Estimated by a model fitted to DFT

Calculations on the CsCl-type NdCd(100)/marcasite-type NiSb<sub>2</sub>(010) interface with ML-estimated r²SCAN+rVV10 yield an ideal work of separation (W<sub>sep</sub>) of 2.7 J/m^2.
With ML-estimated r²SCAN+rVV10, we obtain for the hexagonal NbB<sub>2</sub>(10-11)/fcc Au(100) interface an ideal work of separation (W<sub>sep</sub>) of 2.6 J/m^2.
Calculations on the D03 LaMg<sub>3</sub>(110)/chalcopyrite ZnSnSb<sub>2</sub>(110) interface with ML-estimated r²SCAN+rVV10 (remark: this method failed a lab check: work of separation) yield an ideal work of separation (W<sub>sep</sub>) of 1.6 J/m^2.
Calculations on the L12 NbIr<sub>3</sub>(110)/cubic SrTl(100) interface with ML-estimated r²SCAN+rVV10 yield an ideal work of separation (W<sub>sep</sub>) of 3.3 J/m^2.
Calculations on the rhombohedral RbHoSe<sub>2</sub>(10-14)/cubic Li<sub>2</sub>Se(110) interface with ML-estimated r²SCAN+rVV10 yield an ideal work of separation (W<sub>sep</sub>) of 0.6 J/m^2.
With ML-estimated r²SCAN+rVV10, we obtain for the cubic LaSb(100)/sillenite Bi<sub>12</sub>SiO<sub>20</sub>(100) interface (remark: this method failed a lab check: work of separation) an ideal work of separation (W<sub>sep</sub>) of 1.3 J/m^2.
With ML-estimated r²SCAN+rVV10, we obtain for the cubic Cu<sub>3</sub>Au(110)/tetragonal Pd<sub>4</sub>S(100) interface an ideal work of separation (W<sub>sep</sub>) of 3.3 J/m^2.
Calculations on the δ-ZnCl<sub>2</sub>(010)/cubic CdSe(100) interface with ML-estimated r²SCAN+rVV10 yield an ideal work of separation (W<sub>sep</sub>) of 0.8 J/m^2.
With ML-estimated r²SCAN+rVV10, we obtain for Pnnm RuSb2(101) on P42/ncm AuBr(001) an ideal work of separation (W<sub>sep</sub>) of 0.4 J/m^2.
Calculations on the Ti-ended Ti<sub>2</sub>AlN(0001) (211 MAX structure)–Au(001) interface with ML-estimated r²SCAN+rVV10 (remark: this method has passed no lab check, and failed one on pairs that react) yield a separation work of 4.4 J/m^2.
Calculations on W(110) on NaCl(110) (rock salt structure) with ML-estimated r²SCAN+rVV10 (remark: this method failed a lab check: a work of adhesion's change between two substrates) yield a separation work of 0.6 J/m^2.
Calculations on the rhombohedral Ni<sub>3</sub>C(10-14)/orthorhombic W<sub>2</sub>C(010) interface with ML-estimated r²SCAN+rVV10 yield an ideal work of separation (W<sub>sep</sub>) of 5.2 J/m^2.
Calculations on the orthorhombic IrGe(011)/tetragonal Nb<sub>4</sub>N<sub>5</sub>(100) interface with ML-estimated r²SCAN+rVV10 yield an ideal work of separation (W<sub>sep</sub>) of 1.9 J/m^2.
Calculations on the orthorhombic NiGe(001)/cubic Mo<sub>3</sub>Ga(100) interface with ML-estimated r²SCAN+rVV10 yield an ideal work of separation (W<sub>sep</sub>) of 3.6 J/m^2.
Calculations on the orthorhombic BaSiO<sub>3</sub>(001)/orthorhombic MgB<sub>4</sub>(001) interface with ML-estimated r²SCAN+rVV10 yield an ideal work of separation (W<sub>sep</sub>) of 1.4 J/m^2.
Calculations on the orthorhombic PtO<sub>2</sub>(010)/orthorhombic RuSb<sub>2</sub>(110) interface with ML-estimated r²SCAN+rVV10 yield an ideal work of separation (W<sub>sep</sub>) of 2.7 J/m^2.